Surrogate-model predictions

HfO2 in Pca21, interstitial Co next to interstitial Ni
functional: ML-HSE06
energy released by the reaction Co_i(-1) + Ni_i(-1) → Co_i–Ni_i(-2): 0.53 eV

α-Al2O3, Li_Al-F_i complex
functional: surrogate HSE06
pair binding energy at total charge +1: 1.5 eV

zinc-blende SiC, Al_Si substitution paired with an extra, interstitial chromium atom
functional: ML-estimated HSE06
defect-pair binding energy for Al_Si(-1) + Cr_i(+3) → Al_Si–Cr_i(+2): 1.95 eV

diamond cubic Si, single Br atom replacing Si immediately neighbouring Sn occupying one Si site
functional: ML-predicted HSE06
binding energy (Fermi level at mid-gap): 0.39 eV

diamond, B on C's site next to Hf on C's site
functional: ML-estimated HSE06
complex binding energy, B_C(-1) + Hf_C(0) → B_C–Hf_C(-1): -1.16 eV

m-ZrO2, complex of a single In atom replacing Zr and the N_O substitutional defect at nearest-neighbour separation
functional: ML-estimated HSE06
binding energy (positive if they attract) (between neutral defects): 1.95 eV

β-Ga2O3 in C2/m, V_Ga-O_i complex
functional: estimated HSE06
pair binding energy at total charge -2: 1.55 eV

wurtzite GaN, N replacing a Ga atom next to a Zr_Ga substitution
functional: ML-estimated HSE06
binding energy associated with N_Ga(+2) + Zr_Ga(+1) → N_Ga–Zr_Ga(+3): -0.53 eV

SiGe, ordered as zinc blende (the real alloy is random), extra O atom between lattice sites adjacent to Sc substituting for Si
functional: surrogate HSE06
binding energy (positive if they attract) (Sc_Si(-1) + O_i(0) → Sc_Si–O_i(-1)): 0.35 eV

α-quartz SiO2, Ca on the Si site paired with the Si vacancy
functional: surrogate HSE06
complex binding energy, Ca_Si(-2) + v_Si(-2) → Ca_Si–v_Si(-4): -0.28 eV

HfZrO4 in Pc, Na on the Hf sublattice with Al substituting for Zr as its nearest neighbour, an ordered alloy
functional: ML-estimated HSE06
Fermi-level-dependent binding energy at the conduction band's bottom: -0.12 eV